compound, space group, case, method, remark, result
(1 1 -1)-oriented NaCaBaInSe4 surface, Pc, -, ML-DFT-PBEsol, -, ionization potential 4.7 eV
CdSe2O5, C2/c, -, ML-DFT-HSE06, -, electronic permittivity 3.4
amorphous 76.9SiO2–18.3Al2O3–4.7SrO (mol%), -, -, ML-DFT-HSE06, a learned potential made the glass, predicted gap with tail states 5.8 eV
interface between Sb(0001) and LiYF4(112) (scheelite structure), -, -, ML-r2SCAN+rVV10, this method failed a lab check, work of separation 0.2 J/m²
Ag2NiRhO4, P2/m, -, ML-DFT-r2SCAN, -, shear modulus 36 GPa
Cs3Pb2US6, C2/m, temp. 300 K, ML-r2SCAN+rVV10, -, isotopically pure lattice thermal conductivity 1.0 W/(m K)
Sc4SnTeN2, P1, -, ML-DFT-r2SCAN, -, plasma frequency 2.4 eV
S8Rb9BrF3SnO, P1, -, ML-r2SCAN+rVV10, -, hole mass 14 m_e
ZnAlSbTe, R3m, Si-for-Al substitution (Si(Al)), ML-r2SCAN+rVV10 with HSE06 band edges, further charges may be stable, transition level above valence band (+1/0) 1.6 eV
amorphous 31.8Ta2O5–48.5SiO2–19.7Al2O3 (mol%), -, -, ML-r2SCAN with HSE06's shift, a learned potential made the glass; this method failed a lab check, predicted Tauc gap 5.0 eV
Ga16P15As8In8, P3m1, -, ML-DFT-r2SCAN, -, formation energy -0.4 eV/atom
(1 1 -1)-oriented Y6Ag5Te surface, C2/m, -, ML-r2SCAN+rVV10, -, work function 3.1 eV